Surrogate-model predictions

1. Sr(111) on WB(112) (α-MoB structure): estimated r2SCAN+rVV10 (remark: this method has passed no lab check, and failed one on pairs that react) work of separation 2.17 J/m²
2. Pm-3m HoRh(110) on Fm-3m LiI(110): estimated r2SCAN+rVV10 (remark: this method failed a lab check: work of separation) work of separation 0.81 J/m²